A fitted model's guesses for real and hypothetical materials (not calculations):

Calculations on MgInCl3 in Pnma with ML-HSE06 yield an estimated band-gap energy of 3.32 eV.
With ML-r2SCAN+rVV10, we obtain for tetragonal Cu₂ZnSnS₄(100) grown on orthorhombic BaTiO₃(100) (remark: this method failed a lab check) a work of interfacial separation of 0.41 J/m².
Calculations on glassy Al₀.₆Nb₀.₂Hf₀.₂O₁.₈ with ML-r2SCAN+rVV10 (remark: a learned potential made the glass) yield a modulus of elasticity of 140 GPa.
With ML-r²SCAN, we obtain for SnV₂Be₂Li₂O₁₀ in C2/m, #12 an isotope-pure κph at T = 300 K, averaged over directions (BTE, r2SCAN) of 5.2 W/m·K.